Note: every value here is a machine-learned estimate of the named method's result; none was calculated or measured. Some random noise has been added.

For a system consisting of a defect pair of a Be dopant on a Zn site and a Te dopant on a Se site in zinc-blende ZnSe (F-43m, no. 216), the surrogate HSE binding energy (positive if they attract) (between neutral defects) is 0.60 eV.
Applied to the S-on-Se substitution as a nearest neighbour of a single W adatom in 1L WSe2, surrogate HSE gives the pair binding energy (neutral charge states, negative if unbound) as 0.3 eV.
For a Fe–B defect pair (Fe_i–B_Ga) in zinc-blende GaP (#216), we find the surrogate HSE association energy for neutral defects (positive means attraction) to be about 1.1 eV.
When the Si_Te substitutional defect immediately neighbouring an added Mo atom on top of the layer in 1L MoTe2 (remark: all defects neutral) is treated with surrogate HSE, the defect-defect binding energy is 0.4 eV.
The surrogate HSE binding energy (positive if they attract) (between neutral defects) for the H_i–S_O pair in baddeleyite (ZrO2) is 0.1 eV.
The surrogate HSE number for the binding energy (neutral pair from neutral constituents, energy released on pairing) of the fluorine-vacancy pair (Fᵢ–V_Zn) in zinc telluride is 1.11 eV.
Method: surrogate HSE; property: pairing energy (energy cost of separating the pair) for neutral pair from neutral constituents; structure: Cl on S's site next to Ru on Mo's site in 2H-MoS2 (P63/mmc); value: 1.4 eV.
Modelling the nitrogen-nickel pair (N_i–Ni_i) in beta-Ga2O3 (No. 12) with surrogate HSE, one finds that the association energy (positive means attraction) for neutral defects is 4.27 eV.
The entry for a carbon substitutional on boron neighboring a niobium interstitial defect in zinc blende BN records the surrogate HSE Eb (neutral defects, positive if bound) as 2.8 eV.
For a Zr substitutional on In paired with a Nb interstitial in IGZO (P2/m, No. 10, ordered arrangement of the alloy atoms), surrogate HSE gives the pairing energy (positive = bound) for neutral pair from neutral constituents as -0.2 eV.
The surrogate HSE data give the binding energy (positive if they attract) (between neutral defects) for a pair made of the Al interstitial and the Ru interstitial in sinoite (Si2N2O) as 2.7 eV.
The surrogate HSE functional places the complex binding energy (neutral pair from neutral constituents, isolated defects minus complex) for a complex of an O vacancy and Sr on the N site in sinoite (disilicon dinitride oxide) at about 2.8 eV.
Q: What is the surrogate HSE binding energy (positive if they attract) (between neutral defects) for a pair made of a bismuth-for-oxygen substitution and an iron-for-titanium substitution in rutile TiO2 (No. 136)? A: 2.31 eV.
When As on Te's site next to interstitial Ni in zinc-blende CdTe (F-43m) is treated with surrogate HSE, the association energy for neutral defects (positive if bound) is 1.50 eV.
As for a Se–N defect pair (Se(Sb)–N(Sb)) in gallium(III) antimonide, the binding energy (positive if they attract) (between neutral defects) with surrogate HSE comes out at 0.7 eV.
Here the binding energy of the complex (neutral pair from neutral constituents, positive means attraction) for interstitial Cu next to interstitial Na in tungstenite (WS<sub>2</sub>) (P6<sub>3</sub>/mmc) is given by surrogate HSE as 0.85 eV.
In this work, the binding energy (positive if they attract) (between neutral defects) for Bi_Ge-Br_O in rutile GeO2 at the surrogate HSE level is -0.1 eV.
